Machine-learning estimates, not calculations

Calculations on Sr on Hf's site next to interstitial Li in ferroelectric orthorhombic HfO2 with ML-predicted HSE06 yield a pair binding energy (Sr_Hf(-2) + Li_i(-1) → Sr_Hf–Li_i(-3)) of 0.25 eV.